Machine-learning estimates, not calculations

zinc-blende BN, nitrogen-vacancy-assisted migration of nitrogen-site iodine, q = -1; surrogate r2SCAN; migration barrier: 7.49 eV
SiC (P63mc), Sc migration by the vacancy mechanism, 4H, on C's site, paired with a vacancy of C, charge +1; surrogate r2SCAN; migration barrier: 5.73 eV
wurtzite BeO, P_i migration, q = +1; estimated r2SCAN; migration barrier: 1.49 eV
wurtzite ZnO, In_i migration, q = +1; ML-predicted r2SCAN; migration barrier: 0.87 eV
GeO2 (P42/mnm), Fe migration by the interstitial mechanism, rutile, charge +3; ML-predicted r2SCAN; migration barrier: 0.77 eV
orthorhombic NiSi, silicon-vacancy-assisted migration of silicon-site magnesium; ML-predicted r2SCAN; migration barrier: 1.96 eV
rhombohedral YOF, Zr_i migration, q = +2; ML-predicted HSE06; migration barrier: 1.93 eV
C (Fd-3m), Mn migration by the vacancy mechanism, diamond-cubic, on C's site, paired with a vacancy of C, charge +1; ML-predicted HSE06; migration barrier: 7.53 eV